Compound	Functional	Remark	Schottky barrier Φn [eV]
Al (111) [Fm3̄m] on top of MnSe (100) [Fm3̄m]	ML-r²SCAN+rVV10 with HSE06 band edges	this method failed a lab check	1.3